Approximate values from a learned model:

ML-r²SCAN+rVV10 gives Lu3Ni in P-4m2 an estimated band gap of 0.00 eV.
ML-r²SCAN+rVV10 gives BaAs2Se4 in P21/c a ΔE_f of -0.81 eV per atom.
ML-DFT-r2SCAN gives a (100)-oriented surface of V2Sr3Cs2N16 in P21/c a surface energy of 0.30 J/m2.
ML-DFT-HSE06 gives amorphous Si0.69Mg0.31O1.69 (remark: a learned potential made the glass) an estimated band gap including tail states of 5.53 eV.
ML-DFT-r2SCAN gives ScAl35N36 in P3m1 a K_0 of 209 GPa.
ML-DFT-r2SCAN predicts that Pt4Ni2Si in P4/mmm has a K_0 of 232 GPa.
ML-DFT-r2SCAN predicts that the (10-10) surface of Si4B4O in P-3m1 has a surface energy of 1.89 J/m2.
ML-DFT-r2SCAN gives largely disordered RuSr on amorphous Al2O3 (remark: a learned potential made the glass; this method failed a lab check) a Φ_m,eff of 3.20 eV.